Estimates from a network trained on simulations for possibly hypothetical materials (not calculations)

We ran ML-r2SCAN+rVV10 on Ir(001) on an YAlO3(010) (orthorhombic perovskite type) substrate (remark: this method failed a lab check) and found that its reversible work per unit area to separate the interface into two free surfaces is 2.34 J/m². When Rh(111) on Ca-ended CaZrO3(010) (orthorhombic perovskite structure) is calculated with ML-r2SCAN+rVV10 (remark: this method failed a lab check), the reversible work per unit area to separate the interface into two free surfaces is 1.33 J/m². When Ag(111) on a Si-terminated W5Si3(110) (W5Si3 type) substrate is calculated with ML-r2SCAN+rVV10 (remark: this method failed a lab check), the reversible work per unit area to separate the interface into two free surfaces is 2.04 J/m². We ran ML-r2SCAN+rVV10 on AgMg(110) on an Al2O3(100) (β-gallia structure) substrate (remark: this method failed a lab check) and found that its reversible work per unit area to separate the interface into two free surfaces is 0.47 J/m². When Ni(001) on C-ended W2C(110) (ζ-Fe2N structure) is calculated with ML-r2SCAN+rVV10 (remark: this method failed a lab check), the reversible work per unit area to separate the interface into two free surfaces is 3.90 J/m². When Al3Sc(111) on BaO(001) (rock salt structure) is calculated with ML-r2SCAN+rVV10 (remark: this method failed a lab check), the reversible work per unit area to separate the interface into two free surfaces is 0.98 J/m². We ran ML-r2SCAN+rVV10 on Co(0001) on NiGe(210) (MnP structure) (remark: this method failed a lab check) and found that its reversible work per unit area to separate the interface into two free surfaces is 2.94 J/m². When Ti(0001) on an YVO4(100) (zircon type) substrate is calculated with ML-r2SCAN+rVV10 (remark: this method failed a lab check), the reversible work per unit area to separate the interface into two free surfaces is 2.57 J/m². When Rh(001) on a Ti-terminated Ti2AlC(0001) (211 MAX type) substrate is calculated with ML-r2SCAN+rVV10 (remark: this method failed a lab check), the reversible work per unit area to separate the interface into two free surfaces is 6.44 J/m². We ran ML-r2SCAN+rVV10 on TiN(001) on a Ti-terminated Ti2GaC(0001) (211 MAX type) substrate (remark: this method failed a lab check) and found that its reversible work per unit area to separate the interface into two free surfaces is 2.98 J/m². When Ba(110) on a TiSi2(001) (C49 structure) substrate is calculated with ML-r2SCAN+rVV10 (remark: this method failed a lab check), the reversible work per unit area to separate the interface into two free surfaces is 1.69 J/m². When La(111) on a SiO2(100) (rutile structure) substrate is calculated with ML-r2SCAN+rVV10 (remark: this method failed a lab check), the reversible work per unit area to separate the interface into two free surfaces is 0.92 J/m². When Re(0001) on B-ended TaB2(0001) (aluminium diboride structure) is calculated with ML-r2SCAN+rVV10 (remark: this method failed a lab check), the reversible work per unit area to separate the interface into two free surfaces is 4.67 J/m². We ran ML-r2SCAN+rVV10 on Cr(110) on an YF3(010) (β-YF3 type) substrate (remark: this method failed a lab check) and found that its reversible work per unit area to separate the interface into two free surfaces is 0.65 J/m². We ran ML-r2SCAN+rVV10 on TiN(001) on a MgCO3(10−14) (calcite type) substrate (remark: this method failed a lab check) and found that its reversible work per unit area to separate the interface into two free surfaces is 0.52 J/m². We ran ML-r2SCAN+rVV10 on Ag(001) on a B-terminated Mo2B(001) (CuAl2 type) substrate (remark: this method failed a lab check) and found that its reversible work per unit area to separate the interface into two free surfaces is 2.44 J/m². We ran ML-r2SCAN+rVV10 on Al(001) on In2O3(11−20) (corundum structure) (remark: this method failed a lab check) and found that its reversible work per unit area to separate the interface into two free surfaces is 2.15 J/m². When Ru(0001) on YB-ended YB2(11−21) (aluminium diboride structure) is calculated with ML-r2SCAN+rVV10 (remark: this method failed a lab check), the reversible work per unit area to separate the interface into two free surfaces is 3.96 J/m². We ran ML-r2SCAN+rVV10 on NiAl(110) on a MoN-terminated MoN(11−20) (δ-MoN type) substrate (remark: this method failed a lab check) and found that its reversible work per unit area to separate the interface into two free surfaces is 3.05 J/m². When Pt(111) on a C(111) (diamond structure) substrate is calculated with ML-r2SCAN+rVV10 (remark: this method failed a lab check), the reversible work per unit area to separate the interface into two free surfaces is 2.08 J/m². We ran ML-r2SCAN+rVV10 on TiAl(101) on a BeO(11−20) (wurtzite type) substrate (remark: this method failed a lab check) and found that its reversible work per unit area to separate the interface into two free surfaces is 0.82 J/m². When Sn(100) on NaTaO3(001) (orthorhombic perovskite structure) is calculated with ML-r2SCAN+rVV10 (remark: this method failed a lab check), the reversible work per unit area to separate the interface into two free surfaces is 0.53 J/m². We ran ML-r2SCAN+rVV10 on Pt3Sn(111) on a Sc2Si2O7(110) (thortveitite type) substrate (remark: this method failed a lab check) and found that its reversible work per unit area to separate the interface into two free surfaces is 0.74 J/m². When Ir(001) on a Ti2N(110) (anti-rutile type) substrate is calculated with ML-r2SCAN+rVV10 (remark: this method failed a lab check), the reversible work per unit area to separate the interface into two free surfaces is 5.09 J/m². We ran ML-r2SCAN+rVV10 on Ag(111) on Re-ended ReB2(0001) (rhenium diboride structure) (remark: this method failed a lab check) and found that its reversible work per unit area to separate the interface into two free surfaces is 2.91 J/m². We ran ML-r2SCAN+rVV10 on Ba(110) on a Mo5Si3(101) (W5Si3 type) substrate (remark: this method failed a lab check) and found that its reversible work per unit area to separate the interface into two free surfaces is 2.11 J/m². When Pt(001) on a N-terminated MoN(11−20) (δ-MoN type) substrate is calculated with ML-r2SCAN+rVV10 (remark: this method failed a lab check), the reversible work per unit area to separate the interface into two free surfaces is 2.26 J/m². We ran ML-r2SCAN+rVV10 on Ni(001) on a LaInO3(001) (orthorhombic perovskite type) substrate (remark: this method failed a lab check) and found that its reversible work per unit area to separate the interface into two free surfaces is 2.14 J/m². When Sr(001) on a Li2SiO3(100) (lithium metasilicate type) substrate is calculated with ML-r2SCAN+rVV10 (remark: this method failed a lab check), the reversible work per unit area to separate the interface into two free surfaces is 0.43 J/m². We ran ML-r2SCAN+rVV10 on Pb(111) on a SnO2-terminated BaSnO3(001) (cubic perovskite type) substrate (remark: this method failed a lab check) and found that its reversible work per unit area to separate the interface into two free surfaces is 0.91 J/m². We ran ML-r2SCAN+rVV10 on Zr(0001) on a ZrO2(001) (tetragonal zirconia structure) substrate (remark: this method failed a lab check) and found that its reversible work per unit area to separate the interface into two free surfaces is 2.67 J/m². We ran ML-r2SCAN+rVV10 on Sn(100) on a Si-terminated RuSi(111) (caesium chloride type) substrate (remark: this method failed a lab check) and found that its reversible work per unit area to separate the interface into two free surfaces is 1.74 J/m².